ML estimates for materials that may not exist.

We ran ML-r2SCAN+rVV10 with HSE06 band edges on SnS₂ monolayer in contact with Nb(110) (remark: this method failed a lab check) and found that its n-SBH is 1.06 eV.
We ran ML-r2SCAN and r2SCAN+rVV10 on BaSr3HfSnO7S [C2/m] and found that its electronic contribution to the dielectric constant is 4.05.
We ran ML-r2SCAN on As₂Ba₃O₈ [No. 166] and found that its predicted VBM–CBM gap is 5.23 eV.
When Si3C2S2 [P42/nmc] is calculated with ML-HSE06 with spin-orbit coupling, the predicted VBM–CBM gap is 1.42 eV.